A fitted model's guesses for materials that may not exist (not simulated directly)

ML-r²SCAN+rVV10 with HSE06 band edges gives the P-3m1 HfSe₂ (0001)/P4₂/mmc PtS (110) interface, fit 3 a valence offset (film less substrate) of -0.14 eV. ML-HSE06 gives the ScMoF₆ (111) surface (Fm-3m) (from the bulk band edges) an ionization energy of 7.76 eV. ML-r²SCAN+rVV10 gives W₂MoS₆ (P3m1) (remark: without LO-TO splitting) a highest zone-center phonon frequency of 470 cm-1. ML-HSEsol predicts that La₂TlTa₂VO₁₂ (C2/c) has an electronic permittivity of 4.32.